{"compound": "amorphous Ti8S78Se14", "method": "ML-r2SCAN+rVV10", "remark": "a learned potential made the glass", "tensile modulus [GPa]": 12.3}
{"compound": "32.3Y2O3–25.2Al2O3–28.3SiO2–14.2ZrO2 glass (mol%)", "method": "ML-r2SCAN+rVV10", "remark": "a learned potential made the glass", "tensile modulus [GPa]": 114}
{"compound": "Si0.65Al0.35O0.361N0.976 glass", "method": "ML-r2SCAN+rVV10", "remark": "a learned potential made the glass", "tensile modulus [GPa]": 213}
{"compound": "amorphous Co69Hf31 oxide", "method": "ML-r2SCAN+rVV10", "remark": "a learned potential made the glass", "tensile modulus [GPa]": 120}